At the ML-DFT-r2SCAN level, NiTiSi [Pnma, No. 62] shows a bulk modulus of 187 GPa.
At the ML-DFT-r2SCAN level, VSrAsO6 [P312, No. 149] shows a bulk modulus of 117 GPa.
According to ML-DFT-r2SCAN, Ti4MgSe5 [I4/m, No. 87] has a bulk modulus of 80 GPa.
According to ML-DFT-r2SCAN, Al2Hf8CsN3Te2 [P4/mmm, No. 123] has a bulk modulus of 73 GPa.
At the ML-DFT-r2SCAN level, Pt2Cu3Y3La10 [P2/c, No. 13] shows a bulk modulus of 38 GPa.
At the ML-DFT-r2SCAN level, Tm5Lu8Ru2Se [Pmma] shows a bulk modulus of 58 GPa.
At the ML-r²SCAN+rVV10 level, C12H14N2O7S [P-1, No. 2] shows a bulk modulus of 17 GPa.
At the ML-DFT-r2SCAN level, Nb2O5 [P2_13, No. 198] shows a bulk modulus of 94 GPa.
According to ML-DFT-r2SCAN, Sr8Ta3Ti2Nb3O24 [Cmc21] has a bulk modulus of 174 GPa.
At the ML-DFT-r2SCAN level, FeNb2Se4F [P4/nmm, No. 129] shows a bulk modulus of 41 GPa.
According to ML-r²SCAN+U, La3BeScO7 [P63] has a bulk modulus of 128 GPa.
At the ML-DFT-PBEsol level, CrTi3As3S8 [P3m1, No. 156] shows a bulk modulus of 38 GPa.
According to ML-DFT-r2SCAN, Al5O3F9 [R-3c, No. 167] has a bulk modulus of 139 GPa.
According to ML-DFT-r2SCAN, CuNiO2 [P63/mmc] has a bulk modulus of 177 GPa.
At the ML-r²SCAN+U level, Lu2WO6 [C2/m, No. 12] shows a bulk modulus of 177 GPa.
At the ML-DFT-r2SCAN level, Al2BaO4 [P2_1/c, No. 14] shows a bulk modulus of 84 GPa.
At the ML-DFT-r2SCAN level, PtV6Sb [Pm-3, No. 200] shows a bulk modulus of 173 GPa.
At the ML-r²SCAN+U level, CuCsO2 [C2/c, No. 15] shows a bulk modulus of 29 GPa.
According to ML-DFT-r2SCAN, Zn2Pd8Si [Immm, No. 71] has a bulk modulus of 165 GPa.
At the ML-DFT-r2SCAN level, Ac9RaGe2S8 [P4/nmm, No. 129] shows a bulk modulus of 64 GPa.
At the ML-DFT-r2SCAN level, CuHg2InSe4 [I-42m] shows a bulk modulus of 55 GPa.
At the ML-DFT-r2SCAN level, Ga2IrCu [Amm2] shows a bulk modulus of 164 GPa.
At the ML-DFT-r2SCAN level, Au2Pd6V [P-62m, No. 189] shows a bulk modulus of 173 GPa.
At the ML-DFT-r2SCAN level, In4Ta12Zr2HfC4 [P3m1, No. 156] shows a bulk modulus of 184 GPa.
According to ML-DFT-r2SCAN, Sc5Si4Ag2Ge4 [Imm2, No. 44] has a bulk modulus of 95 GPa.
According to ML-DFT-r2SCAN, Pt4PdFeAs [P4/mmm, No. 123] has a bulk modulus of 213 GPa.
At the ML-DFT-r2SCAN level, BiAg4Zn5 [P4/mmm, No. 123] shows a bulk modulus of 82 GPa.
According to ML-DFT-r2SCAN, Ta6ScMgY2N3 [P2/m, No. 10] has a bulk modulus of 146 GPa.
At the ML-DFT-r2SCAN level, BaGeF6 [P-31c, No. 163] shows a bulk modulus of 48 GPa.
At the ML-DFT-r2SCAN level, Co6ScGe4 [P-6m2, No. 187] shows a bulk modulus of 156 GPa.
According to ML-DFT-r2SCAN, TbFe4P12 [P4/ncc] has a bulk modulus of 165 GPa.
According to ML-DFT-r2SCAN, NiPtZnIn [F-43m] has a bulk modulus of 161 GPa.